Machine-learning estimates for known or invented materials:

We ran ML-r²SCAN+rVV10 on Hf-terminated orthorhombic perovskite-structured SrHfO₃(101) with a CuAu(101) overlayer (remark: this method failed a lab check) and found that its interface separation energy is 1.19 J m-2.
We ran ML-DFT-r2SCAN on Ti₂SnRu₃O₁₅ (space group C2/c) (remark: without LO-TO splitting) and found that its top zone-centre optical mode is 913 cm^-1.
We ran ML-DFT-r2SCAN on the V_O⁰ defect in Sr₂CeO₄ (space group Pbam) (O-rich conditions) and found that its E_f is 5.77 eV.
We ran ML-DFT-HSE06 on SrSm₂Te₄ (space group R3̄m) (remark: 4f levels left out) and found that its predicted E_gap is 1.66 eV.
We ran an ML model of a dielectric-dependent hybrid+SOC on PbTi0.25Ge0.75O3/SrSnO3 on LSAT(001) (remark: this method failed a lab check) and found that its Ec(SrSnO₃) - Ec(PbTi₀.₂₅Ge₀.₇₅O₃) is 0.48 eV.
We ran ML-DFT (LDA) on the (100) surface of TiC (space group Fm-3m) and found that its work function is 4.87 eV.
When zirconium-copper amorphous alloy (91 at.% Zr and 9 at.% Cu) is calculated with ML-DFT-r2SCAN (remark: a learned potential made the glass; the modulus is about 15% above a fully relaxed glass's), the Young's modulus E is 63 GPa.
When amorphous Ge43Pb23Hf20Si14 oxide is calculated with ML-DFT-r2SCAN (remark: a learned potential made the glass), the dielectric constant κ (static) is 11.2.